Provenance: each value below was estimated by a machine-learned model emulating the named method, and none was calculated or measured. Some random noise has been added.

Method: estimated HSE06; property: total binding energy (neutral cluster relative to all its separate neutral parts, positive if bound); structure: a vacancy whose nearest neighbours include two Sn and one Sb in silicon; value: 3.28 eV.
Q: What is the estimated HSE06 interstitial trapping energy for one Zr atom in an interstitial position added to a complex of one vacancy and four Bi on adjoining lattice sites in Ge (remark: all defects neutral)? A: 1.0 eV.
Our estimated HSE06 estimate of the defect-defect binding energy for Se at a site normally held by Ge and Fe substituting for Ge side by side in Ge (Fd-3m) (remark: all defects neutral) is 1.9 eV.
System: the vacancy-dopant cluster TeV in Si (Fd-3m) with an interstitial Pt atom attached; functional: estimated HSE06; capture energy (drop in energy on adding one neutral interstitial to the neutral cluster): 4.2 eV.
For reference, the estimated HSE06 neutral-pair binding energy for the first-neighbour pair formed by interstitial B and an interstitial Zr atom in silicon is 2.12 eV.
Property: neutral-state binding energy; system: P at a site normally held by Ge with one Mn atom in an interstitial position as its nearest neighbour in Ge; estimated HSE06 value: 0.77 eV.
